Machine-learning estimates, not calculations

Calculations on the P_O substitutional defect immediately neighbouring the Sn-on-Si substitution in alpha-quartz SiO2 with ML-predicted HSE06 (remark: shallow levels aren't counted) yield a ε(0/-1) − E_V of 3.83 eV.

Calculations on O at an interstitial site immediately neighbouring a single Al atom replacing Hf in monoclinic HfO2 (P21/c) with ML-predicted HSE06 (remark: shallow levels aren't counted) yield a transition level above valence band (+1/0) of 1.38 eV.

With ML-HSE06, we obtain for one Li atom in place of a host Be atom with Lu substituting for Be as its nearest neighbour in wurtzite BeO (remark: shallow levels aren't counted) a ε(+1/0) − E_V of 0.82 eV.

With ML-estimated HSE06, we obtain for C in place of one N atom paired with Ca in place of one Ga atom in wurtzite GaN (remark: shallow levels aren't counted) a +4/+2 thermodynamic level (from VBM) of 0.62 eV.

Calculations on Mg on Zr's site next to S on O's site in HfZrO4 (Pc) (an ordered alloy) with surrogate HSE06 (remark: shallow levels aren't counted) yield a transition level above valence band (+4/+2) of 1.63 eV.

With estimated HSE06, we obtain for Be at a site normally held by C and one N atom in an interstitial position on neighbouring sites in diamond (remark: shallow levels aren't counted) a -1/-2 charge-state transition energy above the VBM of 5.08 eV.

With surrogate HSE06, we obtain for Hf on Zn's site next to interstitial Cl in wurtzite ZnO (P63mc) (remark: shallow levels aren't counted) a +3/+2 level, VBM-referenced of 2.35 eV.

Calculations on a nearest-neighbor pair of a Na_i interstitial and an extra, interstitial H atom in bixbyite Sc2O3 with surrogate HSE06 (remark: shallow levels aren't counted) yield a +2/0 thermodynamic level (from VBM) of 3.47 eV.

With surrogate HSE06, we obtain for the F_O substitutional defect and substitutional As on the O site on neighbouring sites in zircon, ZrSiO4 (remark: shallow levels aren't counted) a +6/+4 level relative to the VBM of 0.64 eV.

Calculations on carbon on the aluminum site next to tantalum on the aluminum site in α-Al2O3 with estimated HSE06 (remark: shallow levels aren't counted) yield a transition level for 0/-1 relative to the VBM of 5.18 eV.

With ML-HSE06, we obtain for the nearest-neighbour pair of Br occupying one N site and Sn at a site normally held by Al in wurtzite AlN (P63mc) (remark: shallow levels aren't counted) a 0/-1 thermodynamic level (from VBM) of 4.82 eV.

Calculations on the Cl_O-Ga_Sn complex in rutile SnO2 with ML-predicted HSE06 (remark: shallow levels aren't counted) yield a position of the +1/0 level above the VBM of 0.62 eV.